In0.375Ga0.625As0.5625P0.4375/In0.25Al0.5625Ga0.1875As0.3125P0.6875 on In0.6875Al0.3125P(001) | ML-HSE06+SOC (remark: this method failed a lab check) | ΔE_v (In₀.₃₇₅Ga₀.₆₂₅As₀.₅₆₂₅P₀.₄₃₇₅ relative to In₀.₂₅Al₀.₅₆₂₅Ga₀.₁₈₇₅As₀.₃₁₂₅P₀.₆₈₇₅): 0.33 eV
bcc V(100)/cubic MgS(100) | ML-r2SCAN+rVV10 with HSE06 band edges (remark: this method failed a lab check) | Schottky barrier height for electrons: 0.37 eV